Estimates for ideal, clean interfaces

[estimated r²SCAN+rVV10] Fm-3m Co(100) on P63/mmc Mg(0001): ideal work of separation (W_sep) = 2.73 J/m²
[estimated r²SCAN+rVV10] Pmmn Cu3Sn(001) on R-3m KYS2(10-14) (remark: this method failed a lab check: work of separation): ideal work of separation (W_sep) = 0.64 J/m²
[estimated r²SCAN+rVV10] titanium dioxide (101) [P4_2/mnm] covered by SrMg2N2(10-11): ideal work of separation (W_sep) = 1.68 J/m²
[estimated r²SCAN+rVV10] sodium azide (01-12) covered by LaCu2(0001) (remark: this method failed a lab check: work of separation): ideal work of separation (W_sep) = 0.7 J/m²
[estimated r²SCAN+rVV10] bcc tungsten(110) covered by niobium-tin(100): ideal work of separation (W_sep) = 4.46 J/m²
[estimated r²SCAN+rVV10] Ag(001) on Si-ended Mo5Si3(110) (W5Si3 structure) (remark: this method has passed no lab check, and failed one on pairs that react): separation work = 2.01 J/m²
[estimated r²SCAN+rVV10] Sr3BiN(100) covered by yttrium tantalate (001): ideal work of separation (W_sep) = 1.42 J/m²
[estimated r²SCAN+rVV10] Al(001) on HfO2(001) (baddeleyite structure) (remark: this method failed a lab check: a work of adhesion's change between two substrates): separation work = 1.28 J/m²
[estimated r²SCAN+rVV10] nickel monoaluminide (110) bonded to CuAl2-type dinickel boride (101) (remark: this method has passed no lab check, and failed one on pairs that react): separation work = 3.98 J/m²
[estimated r²SCAN+rVV10] cesium oxide (0001) covered by aluminum(100) (remark: this method failed a lab check: work of separation): ideal work of separation (W_sep) = 0.43 J/m²
[estimated r²SCAN+rVV10] argon(100) covered by tetragonal hafnium oxide (001): ideal work of separation (W_sep) = 0.21 J/m²
[estimated r²SCAN+rVV10] Pm-3m CoAl(110) on R-3c AlF3(01-12) (remark: this method failed a lab check: work of separation): ideal work of separation (W_sep) = 0.46 J/m²
[estimated r²SCAN+rVV10] barium zincate (0001) covered by boron subphosphide (01-12): ideal work of separation (W_sep) = 1.67 J/m²
[estimated r²SCAN+rVV10] P21/m Nb2Se3(10-1) on Fm-3m SrCl2(110) (remark: this method failed a lab check: work of separation): ideal work of separation (W_sep) = 0.41 J/m²
[estimated r²SCAN+rVV10] tantalum(110) bonded to molybdenum disilicide-type molybdenum disilicide (101) (remark: this method has passed no lab check, and failed one on pairs that react): separation work = 4.37 J/m²
[estimated r²SCAN+rVV10] potassium tantalate (110) covered by PtIn2(111) (remark: this method failed a lab check: work of separation): ideal work of separation (W_sep) = 0.88 J/m²